Estimates from a network trained on simulations for real and hypothetical materials (not calculations).

ML-r2SCAN+rVV10 with HSE06 band edges run on Au(111) contact to rhombohedral MgGeN2(11-20), lattice match 2 (remark: this method failed a lab check) finished: Schottky barrier height for electrons = 2.00 eV